Zr2TaTiGa (space group Cmmm) by ML-r²SCAN => estimated E_g 0.00 eV
lithium zinc aluminum oxide LiZn3AlO5 (space group C2/m) by ML-r2SCAN+U => shear elastic modulus 59 GPa
lead cobalt fluoride Pb2CoF6 (space group Cc) by ML-r2SCAN+U => effective mass of electrons 4.9 m₀
a-Zr0.4Al0.35Y0.25O1.7 by ML-r2SCAN+rVV10 (remark: a learned potential made the glass) => ρ 4.73 g/cm^3
Zr-Cu-Ga compound Zr3Cu4Ga4 (space group Immm) by ML-r²SCAN => shear elastic modulus 78 GPa
Sc-Hf-Ni compound ScHf3Ni4 (space group Pm) by ML-r²SCAN => shear elastic modulus 38.3 GPa
rubidium protactinium uranium sulfide Rb4PaU3S8 (space group R-3m) by ML-r2SCAN+rVV10 => heat of formation -1.78 eV per atom
NaBaScBr6 (space group P-31c) by ML-r2SCAN+rVV10 => effective mass of electrons 18.2 m₀
Ag2SrSiS4 (space group P21/c) by ML-HSE => heat of formation -0.99 eV per atom
InGaSb (In content 50%)/InP heterojunction on InP(001) by ML-HSE06 with spin–orbit coupling (remark: this method failed a lab check) => VBO (first layer relative to the second layer) 1.44 eV
Cs3RbSb2WO10 (space group P-1), (010) surface plane by ML-r2SCAN+rVV10 => ionisation energy 4.50 eV
Mg2GeSiP4 (space group I-4), P vacancy defect (VP) by ML-r2SCAN+rVV10 with HSE06 band edges (remark: further charges may be stable) => (+/0) thermodynamic transition level above the valence band edge 0.99 eV
Cr-In-Sn-Pt compound Cr3In7SnPt21 (space group P-4m2), In–Pt exchange defect, charge: 0 by ML-r²SCAN => E_f (close antisite pair) 0.78 eV
NbTh2IO8F2 (space group P-1) by ML-r²SCAN => shear elastic modulus 43.1 GPa
CsH2PO3 (space group P21/c), (001) surface plane, from the bulk band edges by ML-HSE => ionisation energy 7.48 eV
bismuth plutonium oxide Bi6PuO12 (space group P-1), at T = 300 K by ML-r2SCAN+U => k_L (no isotope scattering) 1.43 W m⁻¹ K⁻¹